# Surrogate-model predictions for materials that may not exist (not simulated directly)

ML-r²SCAN+rVV10 run on orthorhombic PbZrO3(100)/orthorhombic In4Se3(010) (remark: this method failed a lab check) finished: work per unit area to separate the interface into two free surfaces = 0.57 J m⁻²
ML-r²SCAN+rVV10 run on cubic LaS(100)/tetragonal RbAlF4(001), lattice match 2 (remark: this method failed a lab check) finished: work per unit area to separate the interface into two free surfaces = 0.15 J m⁻²
ML-r²SCAN+rVV10 run on α-SeO2(100)/fcc Ag(111) (remark: this method failed a lab check) finished: work per unit area to separate the interface into two free surfaces = 0.53 J m⁻²
ML-r²SCAN+rVV10 run on orthorhombic CuTe(001)/rutile RuO2(110) (remark: this method failed a lab check) finished: work per unit area to separate the interface into two free surfaces = 0.49 J m⁻²
ML-r²SCAN+rVV10 run on tetragonal MnO2(100)/tetragonal BaAl2Te4(100) (remark: this method failed a lab check) finished: work per unit area to separate the interface into two free surfaces = 0.73 J m⁻²
ML-r²SCAN+rVV10 run on β-Mo2N(001)/monoclinic V2O5(001) (remark: this method failed a lab check) finished: work per unit area to separate the interface into two free surfaces = 2.30 J m⁻²
ML-r²SCAN+rVV10 run on hexagonal InN(11-20)/orthorhombic BiVO4(010) (remark: this method failed a lab check) finished: work per unit area to separate the interface into two free surfaces = 1.18 J m⁻²
ML-r²SCAN+rVV10 run on cubic CsBr(110)/cubic Ge(100) (remark: this method failed a lab check) finished: work per unit area to separate the interface into two free surfaces = 0.38 J m⁻²
ML-r²SCAN+rVV10 run on Pnma YAlO3(001) on Ia-3 Gd2O3(110) (remark: this method failed a lab check) finished: work per unit area to separate the interface into two free surfaces = 1.92 J m⁻²
ML-r²SCAN+rVV10 run on cubic SnTe(111)/tetragonal Ag2BaGeS4(100) (remark: this method failed a lab check) finished: work per unit area to separate the interface into two free surfaces = 0.36 J m⁻²
ML-r²SCAN+rVV10 run on orthorhombic Ge2ON2(100)/rhombohedral Bi(01-12) (remark: this method failed a lab check) finished: work per unit area to separate the interface into two free surfaces = 1.50 J m⁻²
ML-r²SCAN+rVV10 run on bcc W(100)/fluorite ThO2(111) (remark: this method failed a lab check) finished: work per unit area to separate the interface into two free surfaces = 1.89 J m⁻²